Q: What does ML-r2SCAN + spin-orbit coupling give for AsH (C2/m)?
A: The conduction spin splitting coefficient α is 0.000 eV Å.

Q: What does ML-r2SCAN + spin-orbit coupling give for BeAcH5 (R-3c)?
A: The conduction spin splitting coefficient α is 0.000 eV Å.

Q: What does ML-r2SCAN + spin-orbit coupling give for PbSn3Te4 (Cmmm)?
A: The conduction spin splitting coefficient α is 0.000 eV Å.

Task: estimate the ML-r2SCAN + spin-orbit coupling result for Si12H11IO (P-1).
Answer: conduction spin splitting coefficient α 0.000 eV Å